Machine-learning estimates, not calculations

| compound | space group | case | method | result |
|---|---|---|---|---|
| bulk hexagonal BN | - | Ni on B's site next to Zn on B's site | surrogate HSE06 | binding energy (Fermi level at mid-gap) -0.19 eV |
| diamond cubic Si | - | Si_i-Si_i complex | estimated HSE06 | binding energy of the +1 complex 3.39 eV |
| 4H-carborundum | - | vanadium replacing carbon next to germanium replacing silicon | ML-predicted HSE06 | pairing energy ((Ge$_{\mathrm{Si}}$–vanadium$_{\mathrm{C}}$)$^{••}$ formed from Ge$_{\mathrm{Si}}^{×}$ + vanadium$_{\mathrm{C}}^{••}$, positive = bound) 0.21 eV |
| wurtzite GaN | - | Fe_Ga substitutional defect with As at a site normally held by Ga as its nearest neighbour | ML-predicted HSE06 | binding energy (positive if they attract) (As_Ga(+1) + Fe_Ga(0) → As_Ga–Fe_Ga(+1)) 0.86 eV |
| α-quartz SiO2 | - | substitutional As on the Si site in the first coordination shell of a single B atom replacing Si | surrogate HSE06 | pair binding energy at total charge 0 1.44 eV |
| θ-Al2O3 | - | complex of Ag in place of one Al atom and a Li interstitial | ML-estimated HSE06 | Fermi-level-dependent binding energy at the conduction band's bottom 1.19 eV |
| zinc-blende ZnS | F-43m | Co_i-Ni_i pair | ML-estimated HSE06 | binding energy (positive if they attract) (Co_i(+1) + Ni_i(+2) → Co_i–Ni_i(+3)) -0.76 eV |
| monoclinic HfO2 | - | Sc on the Hf sublattice immediately neighbouring Si on the Hf sublattice | ML-predicted HSE06 | stabilization energy of the pair in Sc_Hf(-1) + Si_Hf(-1) → Sc_Hf–Si_Hf(-2) 0.07 eV |
| wurtzite AlN | P63mc | single Cd atom replacing Al with the N interstitial as its nearest neighbour | surrogate HSE06 | pair binding energy (Cd_Al(0) + N_i(+1) → Cd_Al–N_i(+1)) 1.18 eV |
| Hf0.5Zr0.5O2 in hafnia's polar orthorhombic form, with Hf and Zr in alternate (001) planes | - | Br occupying one O site paired with substitutional W on the Hf site at nearest-neighbour distance | surrogate HSE06 | binding energy of the pair in charge state 0 0.74 eV |
| monoclinic ZrO2 | - | In on Zr's site next to Sr on Zr's site | ML-HSE06 | binding energy (positive if they attract) (In_Zr(-1) + Sr_Zr(0) → In_Zr–Sr_Zr(-1)) 0.7 eV |
| HfSiO4 | I41/amd | complex of S in place of one O atom and a Mn interstitial | ML-estimated HSE06 | energy lowering upon pairing, S_O(0) + Mn_i(0) → S_O–Mn_i(0) 0.44 eV |
| bixbyite Sc2O3 | - | Se_O-Cr_i pair | estimated HSE06 | binding energy (positive if they attract) (Fermi level at the conduction band's bottom) 0.55 eV |
| zinc-blende GaAs | F-43m | Zn_Ga-Ni_i complex | estimated HSE06 | binding energy evaluated at mid-gap 0.17 eV |
| rhombohedral LaAlO3 | - | nearest-neighbour pair of substitutional Mn on the La site and the Ta-on-La substitution | ML-HSE06 | association energy for Mn_La(-1) + Ta_La(+1) → Mn_La–Ta_La(0) 0.54 eV |
| anatase TiO2 | - | Sc_Ti-Zr_Ti pair | estimated HSE06 | charge-neutral pair binding energy -0.03 eV |